Machine-learning estimates, not calculations

| Crystal | Symmetry | Case | Theory | Migration barrier [eV] |
|---|---|---|---|---|
| ZrO2 | P42/nmc | Ti migration by the interstitial mechanism, tetragonal, charge +1 | ML-r2SCAN | 2.14 |
| Al2O3 | C2/m | I migration by the vacancy mechanism, θ-phase, on O's site, paired with a vacancy of O, charge -1 | ML-predicted r2SCAN | 4.51 |